Calculated results with some random noise added

1. wurtzite GaN (space group P63mc), complex of C replacing a Ga atom and Mg substituting for Ga: approximate HSE06 energy released by the reaction C_Ga(+2) + Mg_Ga(-1) → C_Ga–Mg_Ga(+1) 1.53 eV